Estimated by a model fitted to DFT

At the surrogate r2SCAN+rVV10 level, monoclinic Ta<sub>6</sub>S (001) on top of L21 Co<sub>2</sub>MnSn (110) shows a work of separation of 4.4 J/m².
At the surrogate r2SCAN+rVV10 level, tetragonal TiAl<sub>3</sub> (101) on top of rock-salt ThP (100) shows a work of separation of 1.78 J/m².
According to surrogate r2SCAN+rVV10, cubic LaNi<sub>2</sub> (111) on top of B2 YAg (111) has a work of separation of 2.62 J/m².
According to surrogate r2SCAN+rVV10, orthorhombic Pd<sub>2</sub>B (101) on top of cubic YB<sub>12</sub> (110) has a work of separation of 2.81 J/m².
At the surrogate r2SCAN+rVV10 level, Pmn21 WTe2(001) on Fm-3m PbSe(100) (remark: this method failed a lab check: work of separation) shows a work of separation of 0.33 J/m².
At the surrogate r2SCAN+rVV10 level, pyrochlore Bi<sub>2</sub>Ir<sub>2</sub>O<sub>7</sub> (100) on top of tetragonal ZnGa<sub>2</sub>S<sub>4</sub> (100) (remark: this method failed a lab check: work of separation) shows a work of separation of 0.62 J/m².
According to surrogate r2SCAN+rVV10, antiperovskite Ti<sub>3</sub>InN (100) on top of α-Nd<sub>2</sub>S<sub>3</sub> (101) (remark: this method failed a lab check: work of separation) has a work of separation of 1.78 J/m².
At the surrogate r2SCAN+rVV10 level, double perovskite Ca<sub>3</sub>WO<sub>6</sub> (010) on top of cubic Rb<sub>2</sub>Se (110) shows a work of separation of 1.14 J/m².